Estimates from a network trained on simulations for materials that may not exist (not first-principles results).

formula; theory; interface energy [J/m²]
ZrN/AlGaN₂(101̄0) Schottky junction; ML-DFT (r2SCAN); 0.60
Be₅Au/Ge(110) Schottky junction; ML-DFT (r2SCAN); 0.96
Be₄B/H-terminated diamond(111) Schottky junction; ML-DFT (r2SCAN); 0.63
FeSn/Ga₂AsSb(110) Schottky junction; ML-DFT (r2SCAN); 1.22
Hf2Ga on Ga2AsSb(110); ML-DFT (r2SCAN); 0.41
IrGe/ZnTe(001) Schottky junction; ML-DFT (r2SCAN); 1.11
V2C on Si(110), with segregated Mo; ML-DFT (r2SCAN); 1.07
Cr₃Ga/α-Ga₂O₃(0001) Schottky junction; ML-DFT (r2SCAN); 1.91
Mg2Er on 4H-SiC(0001); ML-DFT (r2SCAN); 0.94
Ti₃SiC₂/H-terminated diamond(110) Schottky junction; ML-DFT (r2SCAN); -0.07
Hf₂Cu/AlP(001) Schottky junction; ML-DFT (r2SCAN); 0.18
ZrMo₂/ZnS(110) Schottky junction; ML-DFT (r2SCAN); 0.11